Approximate values from a learned model for possibly hypothetical materials.

ML-r2SCAN run on V4Ga2Se [C2/m], (20-3) surface finished: vacuum work function = 4.1 eV
ML-r2SCAN run on a-Si0.62Al0.35La0.03OxNy (N/(N+O) = 0.37) (remark: a learned potential made the glass) finished: energy of formation = -2.2 eV/atom
an ML model of the study of a defect (r2SCAN, against HSE06's band edges) run on Li3CaLa2CuSn2Te9 [P1], Cu on Te's site (remark: further charges may be stable) finished: defect formation energy E_f (EF at midgap, most favorable chemical potentials) = 2.0 eV
ML-r2SCAN run on OsSnSi2 [P-3, trigonal] finished: ΔHf = -0.1 eV/atom
ML-PBEsol run on (331) Y3In3N surface [Fd-3m, cubic] finished: surface energy = 1.1 J m⁻²
ML-r2SCAN run on amorphous La47Al37Ta9Si7 oxide (remark: a learned potential made the glass) finished: energy of formation = -3.4 eV/atom
ML-r2SCAN+rVV10 with HSE06 band edges run on PtTe2(0001)/SnSe2(0001) Schottky contact (remark: this method failed a lab check) finished: n-type SBH = 0.1 eV
ML-r2SCAN run on zirconium (Zr) [P63/mmc, hexagonal], dilute limit of Ta doping finished: solution energy relative to the elemental solute = 0.7 eV
ML-r2SCAN run on body-centered cubic molybdenum, dilute limit of Te doping finished: solution energy relative to the elemental solute = 1.6 eV
ML-r2SCAN+rVV10 run on amorphous Sn75Mo25 at 2.456 g/cm³ (remark: a learned potential made the glass) finished: Young's modulus (Y) = 78 GPa
ML-r2SCAN run on Cd3Lu on amorphous HfO2 (remark: a learned potential made the glass) finished: work of separation with slabs frozen at the interface geometry = 2.1 J m⁻²
ML-r2SCAN run on Li4AlGaSiNi [P42/mmc, tetragonal] finished: resistivity ρ at 300 K = 15 micro-ohm cm
ML-r2SCAN run on Sr3Cu13Ni2S17 [P63/m, hexagonal] finished: bulk modulus B0 = 70 GPa
ML-r2SCAN+rVV10 run on Sb(0001) on Ti2N(110) (anti-rutile structure) (remark: this method failed a lab check) finished: work of separation (WoS) = 2.4 J m⁻²
ML-r2SCAN run on PbMgCdO4 [P4122] finished: optical permittivity ε_opt = 4.5
ML-r2SCAN run on La2Ni3Ga2 [Pbcm, orthorhombic] finished: plasma frequency = 2.0 eV
ML-r2SCAN+rVV10 with HSE06 band edges run on I-42d MgGeAs2(100) on P63/mmc LiO(0001) finished: band offset VBM(MgGeAs2) − VBM(LiO) = 0.7 eV
ML-r2SCAN+rVV10 with HSE06 band edges run on CdInSbTe [R3m], C on Sb's site (remark: further charges may be stable) finished: (0/-) level relative to the valence band maximum = 0.0 eV
ML-r2SCAN run on amorphous Si68Mg32 oxynitride with 35% N (remark: a learned potential made the glass) finished: energy of formation = -2.2 eV/atom
ML-r2SCAN+rVV10 run on a-Al0.92Mg0.08OxNy (N/(N+O) = 0.16) (remark: a learned potential made the glass) finished: formation energy E_f = -2.9 eV/atom
ML-r2SCAN+rVV10 run on (010) Mg8AsP3O2 surface [P-1, triclinic] finished: surface energy = 1.0 J m⁻²
ML-r2SCAN run on amorphous SiO2–HfO2 dielectric stack incorporating a layer of Ho–Ti–O with cation fractions of 50% Ho and 50% Ti (remark: a learned potential made the glass; this method failed a lab check; the HfO2 is largely crystalline) finished: Vt shift = -0.17 V
ML-r2SCAN with HSE06 band edges run on V on diamond(111) (remark: this method failed a lab check) finished: n-type SBH = 4.1 eV
ML-r2SCAN run on amorphous SiO2–HfO2 dielectric stack incorporating a layer of Ta–La–O with cation fractions of 75% Ta and 25% La (remark: a learned potential made the glass; this method failed a lab check; the HfO2 is largely crystalline) finished: Vt shift = -0.26 V